Estimates, from a fitted model

compound | ML-estimated Young's modulus [gigapascals]
Ba0.42Ni4Sb10.75Sn1.25: 110
Ca3Ni(CN)3: 80
Er₅Mn₂Pb₂Pd₄: 87
Hf₂Ti₃W₂C₇: 484
B₂S: 279
Rh₀.₁₂Re₀.₈₈: 487
Ti₀.₆₅Zr₀.₀₀₃₃Ta₀.₁₀₆₇V₀.₂₄C: 470
Ti₂SiC: 296